ML estimates for real and hypothetical materials (not simulated directly)

1. non-crystalline Ga<sub>35</sub>In<sub>5</sub>As<sub>17</sub>Se<sub>43</sub>: ML-r2SCAN meta-GGA (remark: a learned potential made the glass) static dielectric constant 13.6
2. amorphous Zr29Cr47H19O5 at 2.075 g/cm³: ML-r2SCAN meta-GGA (remark: a learned potential made the glass) static dielectric constant 16.2
3. non-crystalline 50.3HfO<sub>2</sub>·29.5SiO<sub>2</sub>·9.3Y<sub>2</sub>O<sub>3</sub>·10.9ZrO<sub>2</sub>: ML-r2SCAN meta-GGA (remark: a learned potential made the glass) static dielectric constant 14.4
4. amorphous La54C37B9 at 2.565 g/cm³: ML-r2SCAN meta-GGA (remark: a learned potential made the glass) static dielectric constant 18.5